Calculated results with some random noise added

Interstitial S diffusion in Si (q = 0) was studied in approximate r2SCAN, where its three-dimensional migration energy equals 1.11 eV.
Mg on Hf's site next to Mg on Hf's site in monoclinic HfO2 (space group P21/c) was studied in approximate HSE06 (remark: the host may rearrange around Mg_Hf–Mg_Hf(-1)), where its binding energy E_b for (Mg_Hf–Mg_Hf)′ from Mg_Hf′ + Mg_Hf^× (energy released on pairing) equals 1.49 eV.
Within approximate HSE06, the Hf_Al–Hf_Al center in α-Al2O3 (space group #167) is found to have an acceptor ionization energy (0/-) of 6.91 eV.
The O_N–Ge_Si center in beta-Si3N4 was studied in approximate HSE06, where its binding energy E_b for E_F = E_v + E_g/2 (energy released on pairing) equals -0.43 eV.
Within approximate HSE06, the v_N–O_N center in GaN is found to have a transition level ε(4+/2+) measured from the VBM of -0.37 eV.
Within approximate HSE06, O on N's site next to a vacancy of Si in Si2N2O (space group Cmc21) (remark: O_N–v_Si can rearrange into a lower defect) is found to have a transition level ε(+/0) measured from the VBM of 1.11 eV.
Ti migration by the interstitial mechanism in Sc2O3 (space group Ia-3) (bixbyite, charge +4) was studied in approximate HSE06 (remark: r2SCAN's barrier changed by -0.44 eV from the smaller supercell to the larger, so it may not be converged in the cell's size; In r2SCAN a form with the displaced host atom further from the guest, or the host further rearranged, lies up to 0.1 eV below the lowest compact form), where its three-dimensional migration energy equals 1.96 eV.
Within approximate HSE06, interstitial C diffusion in rutile SnO2 (q = +4) is found to have an energy barrier for migration along [0 0 1] of 1.04 eV.
The O_C–As_Si center in 4H-SiC (space group #186) was studied in approximate HSE06, where its transition level ε(3+/2+) measured from the VBM equals -0.33 eV.
Within approximate HSE06, interstitial F diffusion in anatase TiO2 (q = +1) (remark: At the highest saddle the closed shell isn't the lowest electronic state) is found to have a 2D migration barrier in the (0 0 1) plane of 3.49 eV.
Within approximate HSE06, As on Si's site next to Hf on Si's site in alpha-quartz SiO2 (space group P3221) is found to have a binding energy E_b for E_F = E_v + E_g/2 (energy released on pairing) of 0.31 eV.
Within approximate HSE06, the Sn_In–Ga_In center in bixbyite In2O3 (space group #206) is found to have a binding energy E_b for (Ga_In–Sn_In)^• from Ga_In^× + Sn_In^• (energy released on pairing) of -0.32 eV.